Surrogate-model predictions

* KCl(110) (Fm-3m) deposited on CuI(110) (F-43m): ML-r2SCAN+rVV10 work of separation 0.47 J m⁻²
* LaOF(100) (P4/nmm) deposited on Ca2Nb2O7(110) (Fd-3m): ML-r2SCAN+rVV10 work of separation 1.09 J m⁻²
* CaCl2(010) (Pnnm) deposited on CaO(100) (Fm-3m): ML-r2SCAN+rVV10 work of separation 0.27 J m⁻²
* YF3(111) covered by Rh(111): ML-r2SCAN+rVV10 (remark: this method failed a lab check: a work of adhesion's change between two substrates) work of separation 0.68 J m⁻²